- amorphous 79HfO₂-12SiO₂-9GeO₂ (mol%): ML-r2SCAN+rVV10 (remark: a learned potential made the glass) formation energy -3.5 eV per atom
- amorphous Nb61Sb29Sn10: ML-r2SCAN+rVV10 (remark: a learned potential made the glass) density (d) 7.9 g/cm³
- La₃Be₅Al₂B₂₃ (P-6m2, hexagonal): ML-r2SCAN plasma energy ħω_p 4.2 eV
- CdAlAsS (R3m, rhombohedral), point defect Cl_S, at the allowed chemical potentials that minimize its formation energy: ML-r2SCAN+rVV10 with HSE06 band edges (remark: further charges may be stable) midgap formation energy 0.3 eV
- amorphous Al₀.₆₄La₀.₁₇Si₀.₁Hf₀.₀₉O₁.₂₂N₀.₂₅: ML-r2SCAN+rVV10 (remark: a learned potential made the glass) density (d) 4.5 g/cm³
- VP4 on SiGe(110): ML-r2SCAN with HSE06 band edges (remark: this method failed a lab check) Ec − EF at the interface 0.5 eV
- Na2ZnSnS4 (I-42m): ML-r2SCAN ε(0) 10
- La₃Sc₂In₄As₇ (P2₁, monoclinic): ML-r2SCAN predicted bandgap 0.0 eV
- Cs₂PdSi₅Se₄S₈ (I4/mcm, tetragonal): ML-r2SCAN rigidity modulus 5 GPa
- Mo₂WO₆ (P-3m1, trigonal), point defect Au_W: ML-r2SCAN+rVV10 with HSE06 band edges (remark: further charges may be stable) acceptor ionization energy (0/−) 1.1 eV
- Bi₈InSe₄ (I4/m, tetragonal): ML-r2SCAN rigidity modulus 10 GPa
- amorphous SiO2/HfO2 with an oxide layer of 50% P and 50% Zr: ML-r2SCAN (remark: a learned potential made the glass; this method failed a lab check; the HfO2 is largely crystalline) Vth shift -0.29 V